Machine-learning estimates, not calculations

According to ML-r2SCAN+rVV10, Pa-3 PtAs2(100) on P63/mmc YCuO2(11-22) has a W_sep of 1.17 J m-2.
According to ML-r2SCAN+rVV10, the Al₃Sc (111)/B-terminated aluminium diboride-type MgB₂ (0001) interface (remark: this method has passed no lab check, and failed one on pairs that react) has a W_sep of 4.12 J m-2.
According to ML-r2SCAN+rVV10, CuS (0001) (P6₃/mmc) deposited on SrPd₂ (110) (Fd3̄m) has a W_sep of 1.99 J m-2.
At the ML-r2SCAN+rVV10 level, Nb₃Ge (111) (Pm3̄n) deposited on NbSe₂ (0001) (P6₃/mmc) shows a W_sep of 2.48 J m-2.
At the ML-r2SCAN+rVV10 level, Y₅Ge₃ (101̄0) (P6₃/mcm) deposited on Sn (101) (I4₁/amd) shows a W_sep of 2.23 J m-2.
At the ML-r2SCAN+rVV10 level, SrSn (010) (Cmcm) deposited on V₆C₅ (0001) (P3₁12) shows a W_sep of 1.85 J m-2.
According to ML-r2SCAN+rVV10, Pm-3m TiIr3(111) on Pnma YCrO3(110) (remark: this method failed a lab check: work of separation) has a W_sep of 2.27 J m-2.
According to ML-r2SCAN+rVV10, YSi₂ (001) (I4₁/amd) deposited on NbAu₂ (101̄0) (P6/mmm) has a W_sep of 4.03 J m-2.